formula; functional; remark; conduction band offset of LaScO3 with respect to BaTiO3 [eV]
BaTiO3/LaScO3 heterojunction, coherently strained to (001)-oriented PbSnO3; an ML model of a dielectric-dependent hybrid with spin–orbit coupling; this method failed a lab check; 2.74